Calculated results with some random noise added

4H-carborundum, defect pair of a Si vacancy defect and B incorporated on the C sublattice by approximate HSE06 (remark: B_C–v_Si(0) can rearrange into a lower defect; B_C–v_Si can rearrange into a lower defect; v_Si can rearrange into a lower defect) -> binding energy (positive if they attract) (B_C(0) + v_Si(0) → B_C–v_Si(0)) 2.06 eV
monoclinic hafnium dioxide (P2<sub>1</sub>/c), defect pair of Y incorporated on the Hf sublattice and Si incorporated on the Hf sublattice by approximate HSE06 (remark: the host may rearrange around Si_Hf–Y_Hf(+1)) -> binding energy (positive if they attract) (Si_Hf(+1) + Y_Hf(0) → Si_Hf–Y_Hf(+1)) 0.96 eV